Rough figures, taken from calculations and perturbed at random

1. α-quartz SiO2 (P3221), P–C defect pair (P_Si–C_O): approximate hybrid DFT (HSE06) Eb ((C_O–P_Si)^• from C_O^× + P_Si^•, energy released on pairing) 1.09 eV
2. monoclinic HfZrO4 (Pc), La–La defect pair (La_Zr–La_Zr), an ordered alloy: approximate hybrid DFT (HSE06) (remark: La_Zr–La_Zr(+1) has rearranged away from the named sites; the host may rearrange around La_Zr–La_Zr(+1); a lower state of La_Zr–La_Zr(+1) may be missing; the host may rearrange around La_Zr(+1)) Eb ((La_Zr–La_Zr)^• from La_Zr^× + La_Zr^•, energy released on pairing) 1.41 eV
3. Si-I, Co–C defect pair (Co_i–C_Si): approximate hybrid DFT (HSE06) Eb (p-type limit, EF = Ev, energy released on pairing) 0.31 eV
4. monoclinic HfO2 (P21/c), Ti–S defect pair (Ti_Hf–S_O): approximate hybrid DFT (HSE06) Eb (neutral pair from neutral constituents, energy released on pairing) 0.29 eV